ML-r²SCAN predicts that Al₅S in R3 has a C11 of 124 GPa.